Estimates for ideal, clean interfaces

{"compound": "PaN(100)/CuTe(001) stack", "method": "surrogate r2SCAN+rVV10", "separation work [J/m2]": 1.5}
{"compound": "CdTe(110)/SrTiO3(100) stack", "method": "surrogate r2SCAN+rVV10", "separation work [J/m2]": 0.4}
{"compound": "CoSi(111)/Ti3B4(001) stack", "method": "surrogate r2SCAN+rVV10", "separation work [J/m2]": 4.3}
{"compound": "MoP(10-11)/SrO(100) stack", "method": "surrogate r2SCAN+rVV10", "remark": "this method failed a lab check: work of separation", "separation work [J/m2]": 1}
{"compound": "HfIr3(110)/BaPdS2(010) stack", "method": "surrogate r2SCAN+rVV10", "remark": "this method failed a lab check: work of separation", "separation work [J/m2]": 2.2}
{"compound": "I-43d Cu15Si4(100) on Cmmm Ta5B6(010)", "method": "surrogate r2SCAN+rVV10", "separation work [J/m2]": 4.4}
{"compound": "HfW2(100)/Tl(10-10) stack", "method": "surrogate r2SCAN+rVV10", "separation work [J/m2]": 2.6}
{"compound": "Ru(0001) on top of PtSi(111)", "method": "surrogate r2SCAN+rVV10", "remark": "this method has passed no lab check, and failed one on pairs that react", "ideal work of separation (W_sep) [J/m2]": 3.8}
{"compound": "NbAs(001)/Ni2Si(001) stack", "method": "surrogate r2SCAN+rVV10", "separation work [J/m2]": 4.5}
{"compound": "Os(0001) on top of NbSi2(11−21)", "method": "surrogate r2SCAN+rVV10", "remark": "this method has passed no lab check, and failed one on pairs that react", "ideal work of separation (W_sep) [J/m2]": 5}
{"compound": "Nb(110)/NiF2(110) stack", "method": "surrogate r2SCAN+rVV10", "remark": "this method failed a lab check: work of separation", "separation work [J/m2]": 1.2}
{"compound": "GaSb(110)/RbLaS2(0001) stack", "method": "surrogate r2SCAN+rVV10", "separation work [J/m2]": 0.2}